For comparison, La2ZnSnO6 has an ML-estimated static dielectric constant of 18.3.
For comparison, Be(SbO3)2 has an ML-estimated static dielectric constant of 10.5.
For comparison, Ca3CdIrO6 has an ML-estimated static dielectric constant of 14.1.
For comparison, potassium zinc niobium oxide (KZnNbO4) has an ML-estimated static dielectric constant of 9.4.